Estimates, from a fitted model

# ML-estimated band gap [eV]; ML-estimated thermal conductivity [W m⁻¹ K⁻¹]; ML-estimated bulk modulus [GPa]; ML-estimated formation enthalpy [eV atom⁻¹]
Pnma GdCuO3 is 1.05 5.5 157 -2.26
Fe0.9Pd0.1Br3 is 1.66 1.40 13.6 -0.65
La0.9Y0.1H3 is 2.02 3.50 68 -0.61
P0.8Ir0.2 is 0.50 25.9 165 -0.64
Sn2Cd2Rb7Br4Cl15 is 3.78 0.442 14.7 -1.71
Cs3P7Ca2O21 is 7.63 1.37 37.9 -2.71
CuGaS0.91Se1.09 is 2.05 3.77 79 -0.65
InGdMn2Te5 is 0.80 0.79 38.1 -0.77
Sr2NdNbO6 is 3.88 1.82 131 -3.34
GaLaH6 is 2.85 2.96 43.6 -0.24
GaP0.85I0.15O4 is 5.54 2.93 44.0 -2.32
Ca0.94Sr0.06ZrSi2O7 is 6.50 3.65 141 -3.42
FeBr (#63) is 2.62 2.88 22.6 -0.58
CsV0.15Au0.85Br3 is 1.39 0.409 14.9 -1.07
BaSrTa1.9Sb0.1O7 is 3.89 1.49 113 -3.26
InAs0.75Sb0.25 is 0.20 8.0 56 -0.24
Ga0.92Tm0.08AlTeO6 is 4.47 12.7 213 -2.17
Na1.7K0.3CdGe2Se6 is 2.27 0.72 22.0 -0.70
Ag22CrZnO15 is 1.49 0.82 81 -0.42
Li2SiGa2Se6 (#9) is 3.09 1.74 35.1 -0.94
CsCe2Ag2.91Li0.09S5 is 1.77 0.72 44.2 -1.42
Ba9Si3Ge2O19 is 5.32 1.65 82 -3.12
B5.85Si0.15P is 3.25 58 182 -0.36
GdIO7Si3 is 4.99 2.39 59 -3.04
Ag2HfCs2S4 is 2.93 0.57 24.8 -1.22
ZnLuO3 is 3.80 7.5 163 -2.79
Rb0.9Cs0.1Br is 6.87 1.53 14.1 -2.02
MgAg2GeSe4 is 1.85 0.51 48.6 -0.54
Rb0.95Cs0.05GeAsO5 is 4.54 2.42 66 -1.88
Fe6Rb6P4Se3O26 is 2.62 1.72 56 -1.99
Sc2Ge2O7 (scandium digermanate) is 5.55 7.2 159 -2.87
EuCsSiSe4 (#19) is 1.52 0.86 22.4 -1.38